Machine-learning estimates, not calculations

According to surrogate r2SCAN, W hopping via vacancies in In2O3 (Ia-3) (bixbyite, on In's site, paired with a vacancy of In, charge -2) has a kinetic barrier to long-range diffusion of 3.12 eV.
According to ML-estimated HSE06, vacancy-assisted N on S sites (with V_S) in the +1 charge state in zinc-blende ZnS has a hopping barrier for long-range diffusion of 2.01 eV.
At the ML-estimated r2SCAN level, interstitial H atoms in charge state -1 in LaAlO3 (R-3c) (rhombohedral) shows a migration barrier of 0.92 eV.
At the ML-r2SCAN level, He_int in charge state 0 in AlAs (F-43m) (zinc-blende) shows a migration barrier of 0.88 eV.
At the estimated r2SCAN level, In_i carrying total charge +3 in HfO2 (Pca21) (polar orthorhombic) shows an energy barrier for diffusion (excluding formation) of 2.11 eV.
At the surrogate HSE06 level, the -2 state of the Hf_Be-V_Be pair in BeO (P63mc) (wurtzite) shows a diffusion barrier of 2.38 eV.
According to estimated HSE06, S_O bound to a nearest-neighbour O vacancy in charge state 0 in rhombohedral LiTaO3 has a kinetic barrier to long-range diffusion of 3.94 eV.
According to ML-predicted HSE06, vacancy-mediated carbon diffusion in ZnSe (F-43m) (zinc-blende, on Se's site, paired with a vacancy of Se, charge +2) has a long-range migration barrier of 1.77 eV.
At the ML-HSE06 level, Hf interstitial [0] in rhombohedral YOF shows an activation energy for migration of 1.57 eV.
According to ML-HSE06, migration of interstitial carbon in Ge (Fd-3m) (diamond-cubic, charge -2) has an energy barrier for diffusion (excluding formation) of 0.7 eV.
At the ML-estimated r2SCAN level, the +2 state of Co_int in cuprite Cu2O shows a diffusion barrier of 0.58 eV.
At the ML-predicted HSE06 level, interstitial As atoms in the -1 charge state in Ga2O3 (C2/m) (β-phase) shows an energy barrier for diffusion (excluding formation) of 0.53 eV.